Estimates for ideal, clean interfaces

Within ML-estimated r²SCAN+rVV10, NbRh$_{3}$(100)/VN(100) is found to have a W$_{sep}$ of 3.01 J m⁻².

PtGe(001)/YGa$_{2}$(10$\bar{1}$1) was studied in ML-estimated r²SCAN+rVV10, where its W$_{sep}$ equals 2.15 J m⁻².

VNi$_{3}$(101)/YB$_{4}$(100) was studied in ML-estimated r²SCAN+rVV10, where its W$_{sep}$ equals 3.65 J m⁻².

Within ML-estimated r²SCAN+rVV10, SmRh(110)/Cs$_{2}$HgO$_{2}$(001) (remark: this method failed a lab check: work of separation) is found to have a W$_{sep}$ of 1.03 J m⁻².

Within ML-estimated r²SCAN+rVV10, I-42m Cu2HgGeS4(110) on P-3m1 BaMg2P2(0001) is found to have a W$_{sep}$ of 0.93 J m⁻².

MgAg(100)/ZrB$_{12}$(100) was studied in ML-estimated r²SCAN+rVV10, where its W$_{sep}$ equals 2.54 J m⁻².

HfC(100)/monoclinic MoO$_{2}$(010) was studied in ML-estimated r²SCAN+rVV10, where its W$_{sep}$ equals 1.26 J m⁻².

TaAs$_{2}$(20$\bar{1}$)/Ni$_{3}$C(10$\bar{1}$4) was studied in ML-estimated r²SCAN+rVV10, where its W$_{sep}$ equals 3.23 J m⁻².